* Mg2In9Zn (P4/mmm): ML-r2SCAN intraband plasma frequency 7.93 eV
* SrLaFeTeO6 (Pc): ML-r²SCAN+U modulus of elasticity in shear 60 GPa